Within ML-r2SCAN meta-GGA, TiV<sub>4</sub>O<sub>12</sub> (Pbcn) is found to have an electron mass parallel to the c-axis of 1.3 m0. Within ML-r2SCAN+rVV10, ZnGa<sub>4</sub>As<sub>4</sub>Te (I-4) is found to have an electron mass parallel to the c-axis of 0.07 m0. SrCaMnS<sub>3</sub> (Pnma) was studied in ML-r2SCAN meta-GGA, where its electron mass parallel to the c-axis equals 1.3 m0. Within ML-r2SCAN meta-GGA, SeO3 (Cmcm) is found to have an electron mass parallel to the c-axis of 0.4 m0. Within ML-r2SCAN meta-GGA, CsBiTeO6 (Imma) is found to have an electron mass parallel to the c-axis of 0.4 m0. Within ML-r2SCAN+rVV10, LaCa3Sb3 (P63/m) is found to have an electron mass parallel to the c-axis of 0.6 m0. Within ML-r2SCAN+rVV10, Cs2CaPdBr3F3 (Imm2) is found to have an electron mass parallel to the c-axis of 4 m0. scandium trifluoride (Pnma) was studied in ML-r2SCAN meta-GGA, where its electron mass parallel to the c-axis equals 7 m0. SrAcAuS<sub>3</sub> (Cmcm) was studied in ML-r2SCAN meta-GGA, where its electron mass parallel to the c-axis equals 0.4 m0. Within ML-r2SCAN+rVV10, LiTlBr4 (Pnna) is found to have an electron mass parallel to the c-axis of 0.6 m0. CoMn<sub>2</sub>O<sub>6</sub> (P4<sub>2</sub>/mnm) was studied in ML-r2SCAN+U, where its electron mass parallel to the c-axis equals 1.4 m0. Within ML-r2SCAN meta-GGA, LiSbF6 (P-31c) is found to have an electron mass parallel to the c-axis of 0.9 m0. Within ML-r2SCAN meta-GGA, MgMnTe<sub>2</sub> (R3m) is found to have an electron mass parallel to the c-axis of 3 m0. K<sub>6</sub>OI<sub>4</sub> (R-3c) was studied in ML-r2SCAN+rVV10, where its electron mass parallel to the c-axis equals 0.4 m0. Within ML-r2SCAN meta-GGA, Rb<sub>2</sub>Ga<sub>2</sub>Sb<sub>2</sub>O<sub>7</sub> (P-3m1) is found to have an electron mass parallel to the c-axis of 1.5 m0. ScZn<sub>2</sub>CrH<sub>3</sub>ClO<sub>6</sub> (Pnma) was studied in ML-r2SCAN meta-GGA, where its electron mass parallel to the c-axis equals 5 m0. Within ML-r2SCAN meta-GGA, KAsF<sub>4</sub> (Pmmn) is found to have an electron mass parallel to the c-axis of 2.4 m0. ordered CsMg<sub>0.5</sub>Cd<sub>0.5</sub>As (Cc) was studied in ML-r2SCAN+rVV10, where its electron mass parallel to the c-axis equals 0.18 m0. Within ML-r2SCAN meta-GGA, Nb₂OsPtSn₂ (I4̄2d) is found to have an electron mass parallel to the c-axis of 0.5 m0. NaBe<sub>4</sub>Bi<sub>3</sub> (R-3m) was studied in ML-r2SCAN+rVV10, where its electron mass parallel to the c-axis equals 1.2 m0. ZnWF6 (R-3) was studied in ML-r2SCAN+U, where its electron mass parallel to the c-axis equals 18 m0. Within ML-r2SCAN+rVV10, LiTlTe (P4/nmm) is found to have an electron mass parallel to the c-axis of 0.5 m0. Within ML-r2SCAN+U, Mn<sub>2</sub>GaSb<sub>3</sub>O<sub>8</sub> (R-3m) is found to have an electron mass parallel to the c-axis of 0.9 m0. KSr5Ta3Sb2O16 (R3m) was studied in ML-r2SCAN meta-GGA, where its electron mass parallel to the c-axis equals 2.2 m0.